Estimated by a model fitted to DFT

## silicon carbide (SiC) in P6₃mc, diffusion of silicon-site nitrogen via silicon vacancies, 4H, doubly positive
surrogate r2SCAN meta-GGA results
migration barrier: 6.84 eV

## wurtzite ZnO in P63mc, Al on Zn's site next to S on O's site
ML-estimated HSE06 hybrid DFT results
binding energy (positive if they attract) (Al_Zn(+1) + S_O(0) → Al_Zn–S_O(+1)): -0.33 eV

## alpha-gallium(III) nitride, cobalt interstitial defect neighboring a fluorine interstitial defect
ML-estimated HSE06 hybrid DFT results
binding energy (positive if they attract) (Co_i(+1) + F_i(-1) → Co_i–F_i(0)): 0.9 eV

## hexagonal La2O3 in P-3m1, As on O's site next to N on O's site
estimated HSE06 hybrid DFT results
remark: shallow levels aren't counted
transition level above valence band (+1/0): 2.67 eV

## h-boron nitride, fluorine incorporated on the nitrogen sublattice neighboring lanthanum incorporated on the boron sublattice
ML-predicted HSE06 hybrid DFT results
remark: shallow levels aren't counted
transition level above valence band (0/-1): 4.77 eV

## β-silicon nitride in P6₃/m, carbon incorporated on the silicon sublattice neighboring a carbon interstitial defect
ML-predicted HSE06 hybrid DFT results
remark: shallow levels aren't counted
transition level above valence band (0/-1): 3.59 eV

## zinc-blende SiGe in F-43m, B on Ge's site next to Lu on Si's site, an ordered alloy
surrogate HSE06 hybrid DFT results
binding energy (positive if they attract) (B_Ge(-1) + Lu_Si(-1) → B_Ge–Lu_Si(-2)): 0.05 eV

## ordered Hf₀.₅Zr₀.₅O₂ in Pc, beryllium incorporated on the zirconium sublattice neighboring lanthanum incorporated on the zirconium sublattice, ordered alloy
ML-predicted HSE06 hybrid DFT results
binding energy (positive if they attract) (Fermi level at the conduction band's bottom): 0.22 eV